Surrogate-model predictions

| formula | theory | remark | work of separation [J/m²] |
|---|---|---|---|
| Ti₂O₃(0001) on top of Na₃Sb(0001) | surrogate r2SCAN+rVV10 | this method failed a lab check: work of separation | 1.1 |
| IrGe₄(10-11) on top of MgF₂(100) | surrogate r2SCAN+rVV10 | this method failed a lab check: work of separation | 0.32 |
| δ-NbN(100) on top of LaSeF(10-12) | surrogate r2SCAN+rVV10 | this method failed a lab check: work of separation | 1.11 |
| Ta(110) on top of V₃Sn(100) | surrogate r2SCAN+rVV10 | - | 4.19 |